These calculated values have been blurred a little, so none is exact.

This section concerns P-1 Fe3Al2Si3(001) on R-3m Ge4As2Te7(0001), whose conduction band step from Ge4As2Te7 to Fe3Al2Si3 in approximate r²SCAN+rVV10 with HSE06 band edges is about 0.84 eV.
Checked the approximate r²SCAN+rVV10 with HSE06 band edges conduction band step from SnSe2 to SrCN2 for R-3m SrCN2(01-12) on P-3m1 SnSe2(0001) and got 3.83 eV.
In this work, the conduction band step from K0.5Ag0.5NbO3 to SrZrO3 for K0.5Ag0.5NbO3/SrZrO3 on KTaO3(001) (remark: this method failed a lab check: barrier for electrons) at the approximate dielectric-dependent hybrid + spin-orbit coupling level is about 2.45 eV.
The approximate DFT (r2SCAN) activation barrier for 3D migration (upper bound) for V_Hf-mediated W_Hf diffusion in monoclinic hafnium dioxide (-2 charge state) (remark: The r2SCAN search in the smaller supercell gave a path whose top lies 0.2 eV above this path's highest saddle in that same cell) is 4.81 eV.
The approximate DFT (r2SCAN) data give the grain-boundary segregation free energy ΔG_seg for Mn-doped Mo at 800 K as about -0.45 eV.
According to approximate hybrid DFT (HSE06), the complex binding energy for neutral pair from neutral constituents (positive means attraction) for a defect pair of magnesium on the silicon site and germanium on the silicon site in 4H-silicon carbide (P63mc) equals about -0.36 eV.
Going by approximate DFT (r2SCAN), the W_sep (unrelaxed) for Ru3In on amorphous ZrO2 (remark: a learned potential made the glass) should be about 1.0 J/m2.
The approximate DFT (r2SCAN) result for the grain-boundary segregation free energy ΔG_seg of Ni-doped Ir at 850 K is about -0.2 eV.
The approximate HSE06 + spin-orbit coupling functional places the conduction band step from Si0.375Ge0.625 to Si for Si0.375Ge0.625/Si on Si0.5Ge0.5(001) at -0.45 eV.
Here the (-1/0) level relative to the valence band maximum for a vacancy of S next to a vacancy of W in 2H-WS2 (P63/mmc) (remark: a lower state of v_S–v_W(-1) may be missing) is given by approximate hybrid DFT (HSE06) as about 0.4 eV.
For a V2B3(010) contact on PbSe(100) (remark: this method failed a lab check: a barrier's change between two metals on one substrate), we find the approximate r²SCAN+rVV10 with HSE06 band edges barrier height ΦBn to be 0.29 eV.
The table lists the approximate hybrid DFT (HSE06) complex binding energy for p-type limit, EF = Ev (positive means attraction) for Mg on B's site next to a vacancy of B in BN (F-43m) (remark: Mg_B–v_B(+1) can rearrange into a lower defect; the host may rearrange around Mg_B–v_B(+1); Mg_B–v_B can rearrange into a lower defect) as about 1.29 eV.
